Estimates, from a fitted model

Example 2.3. In2V has an ML-estimated elastic constant C33 of 150 GPa.